Output of a DFT surrogate (not simulated directly).

According to ML-r2SCAN+rVV10, AlHTe (C2/m, #12) (at 300 K) has a percentage contribution of four-phonon processes to the scattering of heat-carrying phonons of 13.1.

According to ML-r2SCAN+U, BaCa3Al2Fe2O10 (Pc) (at 300 K) has a percentage contribution of four-phonon processes to the scattering of heat-carrying phonons of 11.9.

At the ML-r2SCAN+U level, CaBa3As2O9 (I-4m2, #119) (at 300 K) shows a percentage contribution of four-phonon processes to the scattering of heat-carrying phonons of 28.0.

According to ML-r2SCAN+rVV10, TmNaS2 (R-3m, #166) (at 300 K) has a percentage contribution of four-phonon processes to the scattering of heat-carrying phonons of 10.0.

According to ML-DFT-r2SCAN, CoLiGeO4 (Pnma, #62) (at 300 K) has a percentage contribution of four-phonon processes to the scattering of heat-carrying phonons of 7.0.

At the ML-DFT-r2SCAN level, Ca4Mn3Zn4CuP8 (Cm) (at 300 K) shows a percentage contribution of four-phonon processes to the scattering of heat-carrying phonons of 8.4.

At the ML-DFT-r2SCAN level, BeH5B (I212121, #24) (at 300 K) shows a percentage contribution of four-phonon processes to the scattering of heat-carrying phonons of 25.4.

At the ML-DFT-r2SCAN level, BeZnSe2 (P3m1, #156) (at 300 K) shows a percentage contribution of four-phonon processes to the scattering of heat-carrying phonons of 9.8.

According to ML-DFT-r2SCAN, RaS (Fm-3m, #225) (at 300 K) has a percentage contribution of four-phonon processes to the scattering of heat-carrying phonons of 12.8.

According to ML-DFT-r2SCAN, Sr9Mg15Zr2O28 (Pm) (at 300 K) has a percentage contribution of four-phonon processes to the scattering of heat-carrying phonons of 9.8.

According to ML-DFT-r2SCAN, FeV6NaK2O14 (P21/c, #14) (at 300 K) has a percentage contribution of four-phonon processes to the scattering of heat-carrying phonons of 14.4.

At the ML-DFT-r2SCAN level, Mn2Ba2OTe2F2 (I4/mmm, #139) (at 300 K) shows a percentage contribution of four-phonon processes to the scattering of heat-carrying phonons of 16.3.